Approximate values from a learned model

Ti2RuPt5 [Pbam] was studied in ML-r2SCAN, where its estimated Eg equals 0.00 eV.
Within ML-r2SCAN, GaInP2Sc6 [Fm-3m] is found to have an estimated Eg of 0.00 eV.